Machine-learning estimates for known or invented materials (not simulated directly)

Cu15Nb2V3S20 (space group P-42m) by ML-r²SCAN -> mean electron mass 3.1 electron masses
Ti6CoP2 (space group P-62m) by ML-r²SCAN -> resistivity at 300 K 58 μΩ cm
Ca3Zn2Cu4O8 (space group P1), neutral Zn vacancy, Zn-rich by ML-r²SCAN -> defect formation energy 2.57 eV
Fe4Al3Si (space group Im-3m) by ML-r²SCAN -> mean linear thermal expansion at 300 K 10.9 ppm/K
HfCu2HgSe2F6 (space group P-3m1) by ML-r2SCANh (remark: without LO-TO splitting) -> top optical phonon 563 cm⁻¹
NaZn5Sb3P8 (space group Pnma), Zn/Sb site exchange, charge: 0 by ML-r²SCAN -> energy to exchange two nearby atoms 1.46 eV
non-crystalline Ge–Sb–Se–S (47 at.% Ge, 27 at.% Sb, 18 at.% Se and 8 at.% S) by an ML model of a learned potential -> density 5.03 g/cm³
interface of In0.25Ga0.75As0.1875Sb0.8125 with InGaAs (93.75% In) (substrate: GaSb(001)) by ML-HSE06 with spin–orbit coupling (remark: this method failed a lab check) -> hole barrier from the first layer into the second 0.51 eV
non-crystalline Al-Te-Y-O-N (cation ratio Al:Te:Y = 56:36:8, N/(N+O) = 0.05) by ML-r2SCAN+rVV10 (remark: a learned potential made the glass) -> Young's modulus 89 GPa
HfCo2In3 (space group P6/mmm) by ML-r²SCAN -> energy of formation 0.03 eV per atom
MgSnO3 (space group R-3), (0001) surface by an ML model of the study of adsorption in HSE06+D4 (starting from r2SCAN's structures) -> adsorption energy of F by HSE06+D4 2.12 eV
Dy2YMgNbGa2O11 (space group P-1) by ML-HSE (remark: 4f levels left out) -> predicted band gap 5.17 eV
interface of HgZnSe (50% Hg) with SiGe (46.875% Ge) (substrate: Si0.90625Ge0.09375(001)) by ML-HSE06 with spin–orbit coupling (remark: this method failed a lab check) -> electron barrier from the first layer into the second 0.63 eV
TaWMn2 (space group P4/mmm) by ML-r²SCAN -> predicted band gap 0.00 eV
Ca2Ta3C5 (space group P2/m), (102) surface by ML-r²SCAN -> work function 3.44 eV
solid solution of mercury in aluminum at a temperature of 650 K by ML-r²SCAN -> free energy of segregation to grain boundaries -0.43 eV
KSrNbVO6 (space group Fddd) by ML-HSE -> electronic permittivity 5.39
amorphous Si84Ti16 oxynitride with 27% N by an ML model of a learned potential -> density 2.64 g/cm³
non-crystalline Al-Y-Ge-O-N (cation ratio Al:Y:Ge = 52:26:22, N/(N+O) = 0.29) by an ML model of a learned potential -> density 3.93 g/cm³
Al5C3N (space group P63mc), substitutional B on the C site by ML-r2SCAN with HSE06 band edges (remark: further charges may be stable) -> transition level above valence band (0/-1) 0.16 eV
Li3CoF5 (space group P21212) by ML-r2SCAN+U -> hole mass 25.7 m_e
In0.25Al0.75As0.3125P0.6875/In0.0625Al0.9375As0.5625P0.4375 on InAs(001) by ML-HSE06 with spin–orbit coupling (remark: this method failed a lab check) -> electron barrier from the first layer into the second -0.04 eV
ZnAlF5 (space group C2221), (130) surface by ML-r²SCAN -> surface energy 0.75 J/m²
interface of β-(In0.125Ga0.875)2O3 with β-(Al0.375Ga0.625)2O3 (substrate: β-In0.25Ga1.75O3(010)) by an ML model of a dielectric-dependent hybrid with spin–orbit coupling (remark: this method failed a lab check) -> electron barrier from the first layer into the second 0.91 eV
MgCdZn2Se4 (space group I-42m), substitutional I on the Se site by ML-DD-RSH-CAM (remark: further charges may be stable) -> transition level above valence band (0/-1) 3.34 eV
PtIrIn2 (space group Cmcm) by ML-r²SCAN -> resistivity at 300 K 12.1 μΩ cm
Rb3V3O8 (space group P-3m1), (0001) surface plane by ML-r²SCAN -> ionization potential 3.43 eV
LiCuO (space group I4/mmm), substitutional Eu on the Cu site by ML-DD-RSH-CAM (remark: further charges may be stable) -> transition level above valence band (+1/0) 2.78 eV
TiN(110)/monolayer α-In2Se3 (octahedral In down) contact by ML-r2SCAN+rVV10 with HSE06 band edges (remark: this method failed a lab check) -> electron barrier -0.15 eV
LaMnF6 (space group Cmcm) by ML-r2SCAN+U -> energy of formation -3.61 eV per atom
NbNiP (space group Pnma), (210) surface by ML-r²SCAN -> work function 4.40 eV
Na3ReTcBr11 (space group Cc) by ML-r2SCAN+rVV10 -> predicted band gap 0.77 eV